Surrogate-model predictions for real and hypothetical materials (not calculations):

amorphous alumina with a largely disordered PtY metal gate, interfacial oxygen 7 nm⁻²
functional: ML-r2SCAN meta-GGA
remark: a learned potential made the glass; this method failed a lab check
effective work function: 3.81 eV

amorphous silica with a Co3Al metal gate
functional: ML-r2SCAN meta-GGA
remark: a learned potential made the glass; this method failed a lab check
effective work function: 4.11 eV

amorphous hafnium oxide with an Ir3Ag metal gate, interfacial oxygen 2 nm⁻²
functional: ML-r2SCAN meta-GGA
remark: a learned potential made the glass; this method failed a lab check
effective work function: 4.93 eV

In3Ga on amorphous Al2O3
functional: ML-r2SCAN meta-GGA
remark: a learned potential made the glass; this method failed a lab check
effective work function: 3.93 eV

amorphous hafnium oxide with a largely disordered Ti3Cu metal gate
functional: ML-r2SCAN meta-GGA
remark: a learned potential made the glass; this method failed a lab check
effective work function: 3.65 eV

amorphous zirconia with a crystalline Nb3YC4 metal gate
functional: ML-r2SCAN meta-GGA
remark: a learned potential made the glass; this method failed a lab check
effective work function: 3.84 eV

amorphous alumina with a LuTa metal gate, interfacial oxygen 2 nm⁻²
functional: ML-r2SCAN meta-GGA
remark: a learned potential made the glass; this method failed a lab check
effective work function: 3.41 eV

V3Ba on amorphous ZrO2
functional: ML-r2SCAN meta-GGA
remark: a learned potential made the glass; this method failed a lab check
effective work function: 3.57 eV

amorphous alumina with a SnZr metal gate, interfacial oxygen 7 nm⁻²
functional: ML-r2SCAN meta-GGA
remark: a learned potential made the glass; this method failed a lab check
effective work function: 4.32 eV

amorphous hafnium oxide with a Ru3Rh metal gate
functional: ML-r2SCAN meta-GGA
remark: a learned potential made the glass; this method failed a lab check
effective work function: 4.45 eV

amorphous hafnium oxide with an Au3Lu metal gate, interfacial oxygen 2 nm⁻²
functional: ML-r2SCAN meta-GGA
remark: a learned potential made the glass; this method failed a lab check
effective work function: 4.34 eV

amorphous zirconia with a Re3Sn metal gate
functional: ML-r2SCAN meta-GGA
remark: a learned potential made the glass; this method failed a lab check
effective work function: 4.42 eV

OsNb3 on amorphous Al2O3
functional: ML-r2SCAN meta-GGA
remark: a learned potential made the glass; this method failed a lab check
effective work function: 3.89 eV

OsRu on amorphous Al2O3
functional: ML-r2SCAN meta-GGA
remark: a learned potential made the glass; this method failed a lab check
effective work function: 4.56 eV

crystalline PdRu on amorphous Al2O3
functional: ML-r2SCAN meta-GGA
remark: a learned potential made the glass; this method failed a lab check
effective work function: 5.04 eV

amorphous zirconia with a Zr3Ba metal gate
functional: ML-r2SCAN meta-GGA
remark: a learned potential made the glass; this method failed a lab check
effective work function: 3.55 eV